Ge2MoO6 in P21/c by ML-r2SCAN+U => bulk modulus B 225 GPa
two-layer SnO<sub>2</sub> slab by ML-r2SCAN+rVV10 (remark: this method failed a lab check) => energy per unit area required to separate the layers 0.38 J/m2